# Values estimated by a neural network for possibly hypothetical materials (not calculations)

Task: estimate the ML-r²SCAN result for orthorhombic Sr2CuAgAu4 (F222).
Answer: minimum unscreened plasma energy over polarizations 3.5 eV

Q: What does ML-r²SCAN give for rhombohedral La2Ir5Ga2 (R-3m)?
A: The minimum unscreened plasma energy over polarizations is 2.2 eV.

Q: What does ML-r²SCAN give for HfYCoPt (Pmmm)?
A: The minimum unscreened plasma energy over polarizations is 3.3 eV.

Q: What does ML-r²SCAN give for tetragonal CaLaP5Rh6 (I4/mmm)?
A: The minimum unscreened plasma energy over polarizations is 2.6 eV.

Task: estimate the ML-r²SCAN result for trigonal ZrMg2Si3 (P-3m1).
Answer: minimum unscreened plasma energy over polarizations 2.9 eV

Q: What does ML-r²SCAN give for Cu2IrZn3 (P63/mmc)?
A: The minimum unscreened plasma energy over polarizations is 5.1 eV.

Task: estimate the ML-r²SCAN result for tetragonal Mg3Cu2 (P4/mbm).
Answer: minimum unscreened plasma energy over polarizations 6.0 eV

Q: What does ML-r²SCAN give for tetragonal Ac2CuIn7 (P4mm)?
A: The minimum unscreened plasma energy over polarizations is 2.2 eV.

Q: What does ML-r²SCAN give for rhombohedral Y3Rh7Zn2 (R-3m)?
A: The minimum unscreened plasma energy over polarizations is 2.1 eV.

Q: What does ML-r²SCAN+rVV10 give for trigonal Pt2Bi3Au (P-3m1)?
A: The minimum unscreened plasma energy over polarizations is 5.0 eV.

Q: What does ML-r²SCAN+rVV10 give for orthorhombic Ca2ZnTe (Amm2)?
A: The minimum unscreened plasma energy over polarizations is 1.3 eV.

Task: estimate the ML-r²SCAN result for orthorhombic MoRhGa (Immm).
Answer: minimum unscreened plasma energy over polarizations 3.7 eV

Q: What does ML-r²SCAN give for tetragonal Ho5CuZn4 (P4/mmm)?
A: The minimum unscreened plasma energy over polarizations is 3.4 eV.

Task: estimate the ML-r²SCAN result for monoclinic ZrTi2V3 (P2/m).
Answer: minimum unscreened plasma energy over polarizations 2.1 eV

Q: What does ML-r²SCAN give for Al2MnIn (I4/mmm)?
A: The minimum unscreened plasma energy over polarizations is 4.0 eV.

Task: estimate the ML-r²SCAN result for monoclinic Ca3S2Ag4 (C2/m).
Answer: minimum unscreened plasma energy over polarizations 1.2 eV